Estimated by a model fitted to DFT

Compound; Method; Remark; Work of separation per unit area [J/m^2]
Co2B(101) [I4/mcm]/ZnSnF6(01-12) [R-3]; estimated r²SCAN+rVV10; this method failed a lab check: work of separation; 0.75